Machine-learning estimates, not calculations

formula  symmetry  case  method  remark  (5+/3+) charge transition level above the VBM [eV]
ceria (cerium(IV) oxide)  Fm-3m  defect pair of a P dopant on an O site and a Se dopant on an O site (P_O–Se_O)  ML-estimated HSE06 hybrid DFT  shallow levels aren't counted  1.69